Within ML-r2SCAN meta-GGA, HfRh/amorphous zirconia (remark: a learned potential made the glass; this method failed a lab check) is found to have an eWF of 3.8 eV.
Within an ML model of a dielectric-dependent hybrid with spin–orbit coupling, the strontium zirconate/LaAl0.5Sc0.5O3 heterojunction, pseudomorphic on NaTaO3(001) (remark: this method failed a lab check) is found to have an Ev(SrZrO3) - Ev(LaAl0.5Sc0.5O3) of -0.4 eV.
CdAc4Sn5O17 (space group P2_1/m, No. 11) was studied in ML-r2SCAN meta-GGA, where its ion-clamped dielectric constant equals 4.2.
the amorphous Zr0.9Be0.1O1.9/gallium nitride heterojunction was studied in ML-r2SCAN with hybrid band edges (remark: a learned potential made the glass; this method failed a lab check), where its conduction band offset (Zr0.9Be0.1O1.9 relative to GaN) equals 1.4 eV.
Within ML-r2SCAN meta-GGA, O-terminated diamond(110) with a rhodium germanide overlayer is found to have a specific interface energy γi of 1.3 J m-2.
Within ML-r2SCAN+rVV10 with HSE06 band edges, the 1T-PdTe2(0001)/rhombohedral Ba2NF(0001) interface (remark: this method failed a lab check) is found to have an n-type Schottky barrier of 1.5 eV.
Within ML-r2SCAN+rVV10 with HSE06 band edges, a film of cubic aluminum phosphide (110) on tetragonal Ga2AsP(001) [zincblende (100)] is found to have an Ev(AlP) - Ev(Ga2AsP) of -0.9 eV.
Within ML-r2SCAN+rVV10 with HSE06 band edges, the fcc copper(111)/antifluorite sodium oxide (111) interface (remark: this method failed a lab check) is found to have an n-type Schottky barrier of 2.6 eV.